To the reader: each result here is what a machine-learned model estimates the named functional would give, not a calculation or measurement. Some random noise has been added.

The neutral-interstitial binding energy obtained with estimated HSE06 for interstitial Mn added to a monovacancy with three Sb substituted in its first shell in α-germanium is 2.58 eV.
Density functional theory with estimated r2SCAN puts the segregation energy (minimum dopant energy over interface sites minus its energy within the semiconductor) for Mn at an interstitial site at an interface site in the Ca/Si(001) stack (remark: an idealized interface) at -1.83 eV.
Within the estimated HSE06 approximation, the E_bind for neutral defects (energy released on pairing) for As replacing N paired with As replacing N in wurtzite AlN (P6_3mc) takes the value 0.7 eV.
Turning to interstitial Cu where HfZn2 meets Si(110) (remark: an idealized interface), the estimated r2SCAN interface segregation energy amounts to about -1.4 eV.
Going by estimated r2SCAN, the solute segregation energy (energy with the dopant at its preferred interface site less that with it in the semiconductor) for an interstitial F atom at the plane of contact between IrSi (MnP type) and SiGe(001) (remark: an idealized interface) should be -0.7 eV.
If estimated r2SCAN is used for a single Sn atom replacing Si at the interface of Gd on Si(001) (remark: an idealized interface), the resulting interface segregation energy (lowest-energy interface site minus semiconductor bulk site) is 0.0 eV.
Estimated interstitial detachment energy (cost of moving the added interstitial far from the cluster, all species neutral) for the defect in α-Ge made by adding the Mn interstitial to a monovacancy with four C substituted in its first shell (estimated HSE06): about 3.24 eV.
For a single Pt interstitial at the interface between amorphous Y0.8Al0.2O1.5 and Si(001) (remark: an idealized interface; a learned potential made the glass), the estimated r2SCAN segregation energy per dopant atom is -0.9 eV.
Note on vanadium replacing Ge complexed with the Fe interstitial in zinc blende SiGe (F4̄3m, cubic, an ordered alloy): E_bind (neutral pair from neutral constituents, positive if bound) with estimated HSE06 is about 1.34 eV.
Applied to C on O's site next to La on Ti's site in rutile TiO2 (P42/mnm), estimated HSE06 gives the binding energy E$_{b}$ (energy cost of separating the pair) for neutral defects as 1.93 eV.
The table lists the estimated r2SCAN+rVV10 relaxed film-substrate work of separation for a layer of Ta(110) on a substrate of Mn5Si3-structured Ti5Si3(10-10) with 9.2e14 F atoms per square centimetre sandwiched between them (remark: this method has passed no lab check, and failed one on pairs that react) as 1.28 J m-2.
The table lists the estimated r2SCAN dopant segregation energy (best interface site relative to the semiconductor interior, negative if the interface is preferred) for interstitial Mn at the interface that SiGe(110) forms with Mg (remark: an idealized interface) as -1.0 eV.
The entry for As on Si's site next to interstitial Mn in diamond cubic Si (Fd-3m) records the estimated HSE06 binding energy for neutral defects (energy released on pairing) as 0.3 eV.
Within estimated r2SCAN, the segregation energy (dopant energy at the best interface site minus that inside the semiconductor) for interstitial Na placed at the Lu-on-SiGe(001) interface (remark: an idealized interface) comes to -0.7 eV.
[estimated HSE06] The complex binding energy for neutral defects (positive means attraction) for a Pd-on-Zn substitution complexed with interstitial Zn in zinc-blende ZnS is 3.0 eV.
Property: sequential binding energy (energy with which the preformed neutral cluster holds one further neutral interstitial); system: elemental silicon-I containing a single Cr interstitial attached to a vacant site bordered by four Se in substitutional positions; estimated HSE06 value: -0.13 eV.
The estimated HSE06 sequential binding energy (energy with which the preformed neutral cluster holds one further neutral interstitial) for the Mn_i defect attached to the vacancy-centred Zn3V cluster in diamond-cubic Ge (Fd-3m) is 1.84 eV.
What does estimated HSE06 give for the E_bind (positive = bound) for neutral pair from neutral constituents of Se on Si's site next to interstitial Pt in zinc-blende SiGe (F-43m, an ordered alloy)? 0.7 eV.
